Rough figures, taken from calculations and perturbed at random

{"compound": "monoclinic ZrO2", "space_group": "P21/c", "system": "N on O's site next to Sr on Zr's site", "method": "approximate HSE06", "location of ε(-1/-3) above the valence band edge [eV]": 2.97}
{"compound": "α-Al2O3", "system": "Cl on O's site next to Zr on Al's site", "method": "approximate HSE06", "transition level for +1/0 relative to the VBM [eV]": 6.54}
{"compound": "Si-I", "system": "interstitial Si atom directly beside Al occupying one Si site", "method": "approximate HSE06", "remark": "Al_Si–Si_i(+2) has rearranged away from the named sites; Al_Si–Si_i(+1) has rearranged away from the named sites", "transition level above valence band (+2/+1) [eV]": 0.12}
{"compound": "HfO2", "space_group": "Pca21", "system": "aluminum on the hafnium site paired with aluminum at a hafnium site", "method": "approximate HSE06", "remark": "the host may rearrange around Al_Hf–Al_Hf(0)", "transition level for 0/-2 relative to the VBM [eV]": 1.13}
{"compound": "wurtzite ZnO", "system": "N occupying one O site adjacent to a single H interstitial", "method": "approximate HSE06", "remark": "N_O–H_i(+4) may not be converged", "+4/+1 level relative to the VBM [eV]": 0.13}
{"compound": "monoclinic Ga2O3", "system": "complex of Ca substituting for Ga and an O vacancy", "method": "approximate HSE06", "(+3/+2) level measured from the valence band maximum [eV]": 0.12}
{"compound": "HfZrO4", "space_group": "Pc", "system": "Al_Zr substitutional defect with a single N atom replacing O as its nearest neighbour, an ordered alloy", "method": "approximate HSE06", "thermodynamic charge transition level (+3/+1) from the valence band [eV]": 1.92}